Neural-network predictions for known or invented materials (not calculations)

ML-r2SCAN run on tetragonal Sm3Y3Mg3Ge3B (No. 129) (remark: 4f levels left out) finished: estimated band gap = 0.0 eV
ML-r2SCAN run on orthorhombic Ca2OCl2 (No. 72) finished: estimated band gap = 4.7 eV
ML-r2SCAN+rVV10 run on trigonal Ta2TeSeO2 (No. 156) finished: estimated band gap = 0.0 eV
ML-r2SCAN+rVV10 run on Rb2HfCl6 (Fm-3m) finished: estimated band gap = 4.5 eV